Estimates, from a fitted model

compound | ML-estimated formation enthalpy [eV/atom]
PrCrS3: -1.64
Na3AlN2: -0.61
Hf2Co: -0.35
SbHO2: -1.23
Sr3TcCl10: -2.19
ScHSe2: -1.19
Sm2Sn2S7 [Fd-3m, No. 227]: -1.38
Cs2Si4Se9: -0.88
NbCu2: -0.03
LuFe5: -0.09
Cs4SnRu2Cl14: -1.51
RbLuV2O7: -2.78
TaAsO4: -2.32
Co0.97Ga1.94Cr0.04O4: -2.02
Sc1.2La0.8O3: -3.91
Y3Cu [Pnma, No. 62]: -0.17
TiSn2Se2IO7F [P2_1, No. 4]: -1.69
H2Se [Pbcm]: -0.07
Re0.8Pt0.2: -0.16
ScRb3Fe3Cl12: -1.81
ErAsO4: -2.72
NdCCl7: -1.41
SrLuF5: -4.32
Ni5P2 [P6_3cm, No. 185]: -0.52